Estimates, from a fitted model

ML-estimated band gap [electron volts]:
Cs₂PbO₂ (cesium lead oxide) (C2/c, #15), 2.54
HgLaI₄ (mercury lanthanum iodide), 2.90
CuI₂ (copper iodide), 1.48
NaLa₀.₉₉Y₀.₀₁GeS₄, 3.27
CeIr₂O₆ (cerium iridium oxide), 0.68
Cu₂ZnSn₀.₂₇Si₀.₇₃Se₄, 1.69
SrMgSiS₄, 4.10
Al₀.₇₂In₀.₂₈As (aluminum indium arsenide), 2.06
Cd₃Mo₀.₉₄Te₂S₀.₀₆O₁₀, 3.81
Ba2NF, 1.93
LiLaCuO₃ (lithium lanthanum copper oxide), 1.58
In₅Ge(PbS₃)₄, 1.88
Ga₄Cu₂Se₇ (gallium copper selenide), 1.61
DyVO₂.₇S₀.₃, 1.36
YTeBr (P6₃mc, #186), 2.24
AgAsO₂, 2.87